Estimated by a model fitted to DFT

{"formula": "polar orthorhombic HfO2", "sg": "Pca2_1", "case": "Na-W pair (Na_Hf–W_Hf)", "xc": "estimated HSE06", "binding energy (positive if they attract) (Fermi level at mid-gap) [eV]": 1.43}
{"formula": "SiC", "sg": "P6_3mc", "case": "Si-vacancy-assisted migration of Si-site Mn, 4H, 2+ charge state", "xc": "estimated r²SCAN", "migration barrier [eV]": 5.2}